Estimated by a model fitted to DFT

Task: estimate the ML-estimated r2SCAN+rVV10 result for the MnIr(112)/ScSi(111) interface.
Answer: W_sep 3.68 J/m2

Task: estimate the ML-estimated r2SCAN+rVV10 result for the hexagonal MoTe2(0001)/Ba2ZnN2(001) interface.
Answer: W_sep 0.56 J/m2

Task: estimate the ML-estimated r2SCAN+rVV10 result for the Ag(100)/cubic CuI(100) interface (remark: this method failed a lab check: work of separation).
Answer: W_sep 0.84 J/m2

Q: What does ML-estimated r2SCAN+rVV10 give for the MgI2(0001)/Ba2OTe(001) interface?
A: The W_sep is 0.22 J/m2.

Task: estimate the ML-estimated r2SCAN+rVV10 result for the SrMg(110)/MnO2(110) interface (remark: this method failed a lab check: work of separation).
Answer: W_sep 3.11 J/m2

Q: What does ML-estimated r2SCAN+rVV10 give for the Ga(111)/LuMg(110) interface?
A: The W_sep is 2.5 J/m2.

Q: What does ML-estimated r2SCAN+rVV10 give for the Fe(110)/tetragonal MoO2(100) interface?
A: The W_sep is 2.28 J/m2.

Task: estimate the ML-estimated r2SCAN+rVV10 result for Pm-3m YMg(100) on Pm-3m ScAl3(110).
Answer: W_sep 2.26 J/m2

Q: What does ML-estimated r2SCAN+rVV10 give for the BaPd(010)/Pd(110) interface?
A: The W_sep is 2.45 J/m2.

Q: What does ML-estimated r2SCAN+rVV10 give for Fm-3m Co2MnGa(100) on Fm-3m MnSe(100) (remark: this method failed a lab check: work of separation)?
A: The W_sep is 2.02 J/m2.

Task: estimate the ML-estimated r2SCAN+rVV10 result for the BaZnOS(011)/trigonal La2O3(01-11) interface.
Answer: W_sep 0.86 J/m2

Q: What does ML-estimated r2SCAN+rVV10 give for the W5Si3(100)/LaBi(100) interface?
A: The W_sep is 1.8 J/m2.

Task: estimate the ML-estimated r2SCAN+rVV10 result for a film of Sn(100) on MoO3(100) (remark: this method failed a lab check: a work of adhesion's change between two substrates).
Answer: W_sep 0.62 J/m2

Task: estimate the ML-estimated r2SCAN+rVV10 result for the Ag(110)/LaNi2(110) interface.
Answer: W_sep 2.3 J/m2

Q: What does ML-estimated r2SCAN+rVV10 give for the hexagonal C(0001)/Ca2SnO4(010) interface (remark: this method failed a lab check: work of separation)?
A: The W_sep is 0.38 J/m2.

Task: estimate the ML-estimated r2SCAN+rVV10 result for the Ti2O(10-10)/CuInSe2(101) interface (remark: this method failed a lab check: work of separation).
Answer: W_sep 3.03 J/m2